Output of a DFT surrogate for known or invented materials.

With ML-r²SCAN+rVV10 with HSE06 band edges, we obtain for a Pd(100) contact to ML SnO (remark: this method failed a lab check) an electron barrier of 2.08 eV.
With ML-HSE06 + spin-orbit coupling, we obtain for the Al$_{0.5}$Ga$_{0.5}$As/GaAs$_{0.8125}$Sb$_{0.1875}$ interface, coherently strained to (001)-oriented In$_{0.1875}$Al$_{0.8125}$As (remark: this method failed a lab check) an electron barrier from the first layer into the second of -0.43 eV.
With ML-HSE06 + spin-orbit coupling, we obtain for the In$_{0.625}$Al$_{0.1875}$Ga$_{0.1875}$As/In$_{0.25}$Al$_{0.0625}$Ga$_{0.6875}$As interface, coherently strained to (110)-oriented InP (remark: this method failed a lab check) an electron barrier from the first layer into the second of -0.14 eV.
With ML-r2SCAN meta-GGA, we obtain for AlSiTe$_{3}$ [P$\bar{3}$1m] an electronic permittivity of 9.5.
With ML-r2SCAN meta-GGA, we obtain for a (30$\bar{3}$2)-oriented surface of Ba$_{3}$Al$_{2}$Ge$_{3}$ [P$\bar{6}$2m] a surface energy of 0.59 J/m2.
Calculations on La9Al6NiGe9 [Cmcm] with ML-r2SCAN meta-GGA (remark: without LO-TO splitting) yield a highest zone-center phonon frequency of 326 cm-1.
Calculations on a Td-WTe$_{2}$ contact to ML SnSe$_{2}$ with ML-r²SCAN+rVV10 with HSE06 band edges (remark: this method failed a lab check) yield an electron barrier of 0.21 eV.
With ML-r2SCAN meta-GGA, we obtain for a (1 0 0)-oriented surface of Ru$_{2}$MoPd [P4/mmm] a work function of 4.39 eV.